Estimates, from a fitted model

Columns: ML-estimated band gap [electron volts]; ML-estimated Young modulus [GPa]; ML-estimated highest Γ-point phonon frequency [meV]
Mn2P2K2HgO7 3.8 69 129
In1.98Ni0.02O3 3.2 175 80.1
TaAuO4 2.4 135 102
Tl2PbSi2S6 2.2 33.4 72.8
AgCuIn3Se5 1.0 46.0 27.4
Pt2CdS3 1.4 76 46.6
Pt0.11Pd0.89Se2 0.55 59 32.3
ZnSr2SeO6 3.8 141 95.9